Machine-learning estimates, not calculations

Compound, Symmetry, System, Theory, Remark, Result
monoclinic HfO2, P21/c, interstitial C beside Mn in place of one Hf atom, surrogate HSE06, shallow levels aren't counted, +5/+4 thermodynamic level below the CBM 5.63 eV
wurtzite AlN, -, Sb on Al's site next to interstitial H, estimated HSE06, shallow levels aren't counted, 0/-1 transition level relative to the CBM (downward) 1.28 eV
HfZrO4, Pc, "complex of O substituting for Hf and a K_i interstitial, an ordered alloy", surrogate HSE06, shallow levels aren't counted, transition level below conduction band (-4/-5) 0.17 eV
"SiGe, ordered as zinc blende (the real alloy is random)", -, one Sn atom in place of a host Ge atom paired with Li on the Ge sublattice at nearest-neighbour distance, ML-predicted HSE06, shallow levels aren't counted, charge transition level (0/-1) below the conduction band minimum 0.97 eV